Surrogate-model predictions for materials that may not exist

1. BiAl8Sr16Sb7S40 (#62): ML-r2SCAN+rVV10 shifted to the HSE06 gap direct optical absorption onset E_onset at 1 μm⁻¹ 3.05 eV
2. KNiBr3 (P63/mmc): ML-r2SCAN+U+rVV10 shifted to the HSE06 gap direct optical absorption onset E_onset at 1 μm⁻¹ 3.77 eV
3. Zr5SrRa4O15 (#166): ML-r2SCAN shifted to the HSE06 gap direct optical absorption onset E_onset at 1 μm⁻¹ 5.01 eV
4. Al2Ca3Si3As8 (#11): ML-r2SCAN shifted to the HSE06 gap direct optical absorption onset E_onset at 1 μm⁻¹ 1.90 eV
5. Sm3PdSbS7 (P63): ML-r2SCAN shifted to the HSE06 gap direct optical absorption onset E_onset at 1 μm⁻¹ 2.29 eV
6. MgRh2O4 (Fd-3m): ML-r2SCAN shifted to the HSE06 gap direct optical absorption onset E_onset at 1 μm⁻¹ 3.35 eV
7. Tl5AsS4 (#12): ML-r2SCAN shifted to the HSE06 gap + SOC direct optical absorption onset E_onset at 1 μm⁻¹ 1.05 eV
8. Ca3Si2P4 (#14): ML-r2SCAN shifted to the HSE06 gap direct optical absorption onset E_onset at 1 μm⁻¹ 2.18 eV